# A fitted model's guesses for possibly hypothetical materials

[ML-r2SCAN meta-GGA] In3N2Sr2 (P2/m, #10): energy of formation = -0.52 eV/atom